Machine-learning estimates, not calculations

According to estimated r2SCAN, W migration by the interstitial mechanism in GaN (P63mc) (wurtzite, charge 0) has a migration barrier of 1.52 eV.

At the estimated HSE06 level, B on Sn's site next to F on O's site in α-SnO shows a binding energy (positive if they attract) (B_Sn(+1) + F_O(+1) → B_Sn–F_O(+2)) of 0.24 eV.

According to estimated HSE06, the nearest-neighbour pair of the Hf vacancy and In on the Zr sublattice in HfZrO4 (Pc) (an ordered alloy) has a binding energy (positive if they attract) (In_Zr(-1) + v_Hf(0) → In_Zr–v_Hf(-1)) of 0.45 eV.

At the surrogate HSE06 level, the C_O-Li_i pair in low quartz (SiO2) shows a binding energy evaluated at the valence band's top of -1.64 eV.

At the estimated HSE06 level, a complex of Si at a Ga site and a Ni_i interstitial in β-Ga2O3 (remark: shallow levels aren't counted) shows a location of ε(+2/+1) above the valence band edge of 2.83 eV.

According to ML-estimated HSE06, a nearest-neighbor pair of Ni at an In site and Ga on the P site in zinc-blende InP (F-43m) has a binding energy of the pair in charge state 0 of 1.09 eV.

At the surrogate HSE06 level, Ga on O's site next to interstitial Cr in rock-salt MgO (remark: shallow levels aren't counted) shows a +8/+6 ionization level above the VBM of 0.79 eV.

At the surrogate HSE06 level, Mo on Hf's site next to interstitial H in HfO2 (Pca21) shows a binding energy (positive if they attract) (between neutral defects) of 1.41 eV.

At the ML-predicted HSE06 level, the +2 state of interstitially diffusing Co in Al2O3 (R-3c) (corundum) shows a diffusion barrier of 3.08 eV.

According to ML-predicted HSE06, Bi migration by the interstitial mechanism in SiGe (F-43m) (ordered zinc-blende, charge 0) has a migration barrier of 1.49 eV.

At the estimated r2SCAN level, H_Ti bound to a nearest-neighbour Ti vacancy in hcp Ti shows a hopping barrier for long-range diffusion of 0.84 eV.

According to surrogate HSE06, P substituting for Ge next to a Ge atom at an interstitial site in germanium has a neutral complex dissociation energy of 0.8 eV.

According to ML-estimated HSE06, a nearest-neighbor pair of a Ni_i interstitial and a Cr interstitial in diamond cubic Si has a neutral binding energy of 0.3 eV.

At the ML-predicted HSE06 level, interstitial Sr diffusion in AlN (P63mc) (wurtzite, charge +2) shows an energy barrier for diffusion (excluding formation) of 1.1 eV.

According to ML-estimated HSE06, the Re_Ga-V_P complex in zinc-blende GaP (remark: shallow levels aren't counted) has a transition level for 0/-1 relative to the VBM of 1.06 eV.

At the estimated HSE06 level, phosphorus replacing a zinc atom beside a C_Zn substitution in zinc-blende ZnSe shows a charge-neutral pair binding energy of 0.86 eV.

According to ML-HSE06, interstitial Cl beside a S_O substitution in rutile GeO2 has a binding energy at E_F = the valence band's top of -0.58 eV.

At the estimated HSE06 level, barium substituting for silicon next to gallium substituting for nitrogen in beta-Si3N4 shows a charge-conserving binding energy for Ba_Si(+1) + Ga_N(+2) → Ba_Si–Ga_N(+3) of 4.6 eV.

At the estimated r2SCAN level, P(As) diffusing via V(As) with charge -1 in AlAs (F-43m) (zinc-blende) shows an energy barrier for diffusion (excluding formation) of 2.98 eV.

According to ML-predicted HSE06, interstitial Re diffusion in BeO (P63mc) (wurtzite, charge +3) has a migration barrier of 2.35 eV.

According to estimated HSE06, substitutional Zn on the In sublattice next to interstitial N in cubic In2O3 has a complex binding energy for total charge 0 of 1.13 eV.

At the ML-estimated HSE06 level, La substituting for Si next to a vacant Zr site in ZrSiO4 (I41/amd) (remark: shallow levels aren't counted) shows a transition level for 0/-1 relative to the VBM of 1.78 eV.

At the surrogate HSE06 level, a single Zr atom replacing Ga and Cu on the Ga sublattice on neighbouring sites in cubic GaAs (remark: shallow levels aren't counted) shows a transition level above valence band (0/-1) of 0.23 eV.

According to ML-HSE06, the Ge-on-W substitution and interstitial Cr on neighbouring sites in bulk 2H-WS2 has a binding energy (positive if they attract) (Fermi level at mid-gap) of 1.99 eV.

At the surrogate HSE06 level, the Ru-on-Si substitution next to the Cu-on-C substitution in 4H-SiC (remark: shallow levels aren't counted) shows a E(+2/+1) − E_VBM of 0.25 eV.

At the ML-HSE06 level, In occupying one Mo site adjacent to F at a site normally held by S in bulk 2H-MoS2 shows a binding energy of the pair in charge state -2 of 0.92 eV.

At the ML-HSE06 level, Y on Hf's site next to interstitial F in hafnon, HfSiO4 (remark: shallow levels aren't counted) shows a transition level above valence band (+1/0) of 0.04 eV.

According to surrogate HSE06, Be in interstitial configuration with charge +2 in GaSb (zinc-blende) has a migration barrier of 0.53 eV.

At the ML-predicted HSE06 level, Zr on the Sr sublattice paired with B substituting for Ti at nearest-neighbour distance in tetragonal SrTiO3 (I4/mcm) (remark: shallow levels aren't counted) shows a transition level above valence band (+1/0) of 3.31 eV.

At the ML-r2SCAN level, interstitially diffusing Br with charge -1 in Sc2O3 (bixbyite) shows a migration enthalpy of 1.66 eV.

According to surrogate r2SCAN, the N interstitial with charge -2 in CdTe (zinc-blende) has a hopping barrier for long-range diffusion of 1.14 eV.

At the ML-HSE06 level, one Ag atom in place of a host Sn atom with one Sb atom in place of a host Sn atom as its nearest neighbour in rutile SnO2 (P42/mnm) (remark: shallow levels aren't counted) shows a transition level for +1/0 relative to the VBM of 0.61 eV.